Estimated by a model fitted to DFT

Q: What does ML-predicted r2SCAN+rVV10 give for Fd-3m PrPt2(110) on P6/mmm ZrB2(10-11)?
A: The work of separation is 3.39 J/m².

Task: estimate the ML-predicted r2SCAN+rVV10 result for Pt(001) on a LaInO$_3$(100) substrate (remark: this method failed a lab check: a work of adhesion's change between two substrates).
Answer: work of separation 1.89 J/m²

Q: What does ML-predicted r2SCAN+rVV10 give for the cubic V$_3$Si(100)/rutile RuO$_2$(100) interface?
A: The work of separation is 5.46 J/m².

Task: estimate the ML-predicted r2SCAN+rVV10 result for the trigonal SiTe$_2$(10-10)/trigonal Te(10-10) interface (remark: this method failed a lab check: work of separation).
Answer: work of separation 0.21 J/m²